compound & symmetry & theory & integrated molar absorption coefficient of the strongest IR band [km/mol] \\
\hline
La$_2$Se$_4$Sr & I$\bar{4}$2d & ML-r²SCAN+rVV10 and r²SCAN & 527 \\
GaRuO3 & P-31m & ML-r²SCAN & 1489 \\
Y2ZnO4 & Pnma & ML-r²SCAN & 1031 \\
Tl2LiTbBr6 & Fm-3m & ML-r²SCAN+rVV10 and r²SCAN & 766 \\
BeGe$_4$O$_{12}$Tb$_2$ & P$\bar{1}$ & ML-r²SCAN and HSE06 & 1794 \\
BaP$_2$SrTl$_2$ & P$\bar{3}$m1 & ML-r²SCAN+rVV10 and r²SCAN & 2317 \\
K4Ca4ZnP6N2 & C2221 & ML-r²SCAN+rVV10 and r²SCAN & 1408 \\
Al$_2$BiNdO$_6$ & C2/m & ML-r²SCAN & 1477 \\